Output of a DFT surrogate:

Calculations on the (111) surface of Nd2BMoO6 in P21/c with ML-r2SCAN (remark: 4f levels left out) yield an IP of 4.08 eV.
With ML-r2SCAN+rVV10, we obtain for the orthorhombic MoP2(010)/orthorhombic Ba2ZnSb2(010) interface (remark: this method failed a lab check) a work of separation W_sep of 0.80 J/m².
Calculations on the SmSF(001) surface in P4/nmm, no. 129 (from the bulk band edges) with ML-HSE06 (remark: 4f levels left out) yield an IP of 7.10 eV.
With ML-r2SCAN, we obtain for CaBa3O4 in Pm-3m, no. 221 a hole eff. mass of 0.95 m_e.